Estimates for ideal, clean interfaces

P4/mmm TiAl(001) on Pnma P2O5(100) was studied in ML-r2SCAN+rVV10 (remark: this method failed a lab check: work of separation), where its work of separation equals 0.73 J/m².
Pm-3m LaPb3(110) on I-43d Cu15Si4(110) was studied in ML-r2SCAN+rVV10, where its work of separation equals 2.23 J/m².
C2/m MnPS3(001) on Fm-3m LaP(100) was studied in ML-r2SCAN+rVV10, where its work of separation equals 0.45 J/m².
the delafossite PtCoO₂ (0001)/hexagonal Ti (101̄0) interface was studied in ML-r2SCAN+rVV10, where its work of separation equals 7.68 J/m².
Within ML-r2SCAN+rVV10, Cu(111) on TiAl-ended Ti3AlN(111) (antiperovskite structure) (remark: this method has passed no lab check, and failed one on pairs that react) is found to have a work of separation of 3.69 J/m².
Fm-3m Pd(100) on I-42d AgGaSe2(101) was studied in ML-r2SCAN+rVV10 (remark: this method failed a lab check: work of separation), where its work of separation equals 1.98 J/m².
Al3Sc(111) on LiTaO3(11−20) (lithium niobate structure) was studied in ML-r2SCAN+rVV10 (remark: this method failed a lab check: a work of adhesion's change between two substrates), where its work of separation equals 1.54 J/m².
Within ML-r2SCAN+rVV10, Pnma SrCaSn(001) on Pmc21 AlGaN2(100) [wurtzite (11-20)] is found to have a work of separation of 1.41 J/m².
Within ML-r2SCAN+rVV10, the rhombohedral LiPb (101̄1)/triclinic HfZrO₄ (001) [baddeleyite (001)] interface (remark: this method failed a lab check: work of separation) is found to have a work of separation of 1.51 J/m².
the orthorhombic RuB₂ (001)/bcc V (110) interface was studied in ML-r2SCAN+rVV10, where its work of separation equals 4.94 J/m².
Within ML-r2SCAN+rVV10, the cubic Rb₂O (110)/cubic antiperovskite Ca₃PN (110) interface is found to have a work of separation of 1.08 J/m².
Within ML-r2SCAN+rVV10, P63/mmc Tb(10-10) on P4/mmm NbIr(110) is found to have a work of separation of 3.65 J/m².
Within ML-r2SCAN+rVV10, the cubic CsH (100)/anti-PbCl2-type Cs₂S (001) interface is found to have a work of separation of 0.3 J/m².
Within ML-r2SCAN+rVV10, the trigonal HfSe₂ (0001)/hexagonal MoSe₂ (0001) interface is found to have a work of separation of 0.28 J/m².
Within ML-r2SCAN+rVV10, the hexagonal Ti (101̄1)/hexagonal BaAgP (0001) interface (remark: this method failed a lab check: work of separation) is found to have a work of separation of 0.77 J/m².
the rhombohedral Ba₂BiSbO₆ (011̄2)/tetragonal ZnGa₂Te₄ (100) interface was studied in ML-r2SCAN+rVV10, where its work of separation equals 0.4 J/m².